hexagonal Mg14SnBi [P-6m2, hexagonal]
functional: ML-r2SCAN
predicted E_g: 0.00 eV

rhombohedral potassium hexafluorovanadate(V) [R-3m, rhombohedral]
functional: ML-r2SCAN
predicted E_g: 3.55 eV